These calculated values have been blurred a little, so none is exact

Compound	System	Functional	ε(0/2+) − Ev [eV]
cubic Y2O3	Si_Y–Hf_Y pair	approximate HSE06 hybrid DFT	4.41